Surrogate-model predictions

Calculations on W migration by the interstitial mechanism in SiC (P63mc) (4H, charge +2) with ML-r²SCAN yield a migration barrier of 2.54 eV.
Calculations on a defect pair of a Cd-site vacancy and a N interstitial defect in zinc-blende cadmium telluride (F-43m, No. 216) with ML-estimated HSE06 yield an E_bind (positive means attraction) for neutral pair from neutral constituents of 1.29 eV.
With surrogate HSE06, we obtain for interstitial Fe next to interstitial vanadium (V, which isn't a vacancy) in diamond cubic Si (Fd-3m) an E_bind (positive means attraction) for Fermi energy at the valence band edge of -0.19 eV.
Calculations on a defect pair of substitutional S on the O site and an O interstitial in monoclinic gallia with surrogate HSE06 yield an E_bind (positive means attraction) for (S_O–O_i)′′ formed from S_O^× + O_i′′ of 0.48 eV.
With ML-predicted HSE06, we obtain for a defect pair of substitutional Sb on the Al site and substitutional Si on the Al site in wurtzite aluminum nitride an E_bind (positive means attraction) for (Sb_Al–Si_Al)^• formed from Sb_Al^× + Si_Al^• of 0.32 eV.
With estimated HSE06, we obtain for Te on O's site next to interstitial H in HfO2 (Pca21) an E_bind (positive means attraction) for (Te_O–H_i)′′′ formed from Te_O′′ + H_i′ of 0.57 eV.
With ML-estimated HSE06, we obtain for Cl on O's site next to Nb on Zr's site in monoclinic ZrO2 (P21/c) (remark: shallow levels aren't counted) an ε(2-/1-) − Ev of 5.14 eV.
With ML-predicted r²SCAN, we obtain for Pt migration by the interstitial mechanism in LiTaO3 (R3c) (rhombohedral, charge 0) a migration barrier of 0.99 eV.
Calculations on Ba on Zr's site next to interstitial Na in HfZrO4 (Pc) (an ordered alloy) with surrogate HSE06 (remark: shallow levels aren't counted) yield an ε(3-/1-) − Ev of 5.43 eV.
With ML-HSE06, we obtain for a defect pair of substitutional Ge on the Ga site and substitutional Ti on the Ga site in zinc-blende gallium(III) arsenide an E_bind (positive means attraction) for (Ge_Ga–Ti_Ga)^• formed from Ge_Ga^• + Ti_Ga^× of -0.01 eV.
With ML-estimated HSE06, we obtain for a defect pair of substitutional Be on the Mg site and substitutional C on the O site in magnesia (Fm-3m, No. 225) (remark: shallow levels aren't counted) an ε(4+/6+) − Ev of 0.63 eV.
Calculations on vacancy-assisted diffusion of substitutional Br on O sites in hexagonal lanthanum(III) oxide (+3 charge state) with surrogate HSE06 yield a migration barrier of 1.69 eV.